Estimated by a model fitted to DFT

Compound, Space group, Case, Theory, Result
rutile titanium dioxide, -, "migration of the Bi interstitial, q = +3", surrogate HSE06, migration barrier 1.66 eV
alpha-tin monoxide, -, As_Sn–Si_O center, ML-predicted HSE06, binding energy for neutral defects (energy released on pairing) 1.08 eV
wurtzite aluminum nitride, -, "migration of the Hf interstitial, q = +2", surrogate HSE06, migration barrier 2.07 eV
silicon-I, -, Cd_Si–F_i center, estimated HSE06, binding energy for neutral defects (energy released on pairing) 1.8 eV
tetragonal strontium titanate, No. 140, Li_Sr–Mg_Sr center, estimated HSE06, binding energy for EF = Ev + Eg/2 (energy released on pairing) -0.04 eV
wurtzite gallium nitride, -, Ca_Ga–Sc_Ga center, ML-predicted HSE06, binding energy for Ca_Ga^0 + Sc_Ga^0 → (Ca_Ga-Sc_Ga)^0 (energy released on pairing) 0.03 eV
zincblende indium phosphide, -, "migration of the Zr interstitial, q = +1", estimated r²SCAN, migration barrier 1.49 eV
bixbyite indium oxide, -, Li_In–F_i center, estimated HSE06, binding energy for EF = Ev + Eg/2 (energy released on pairing) 0.69 eV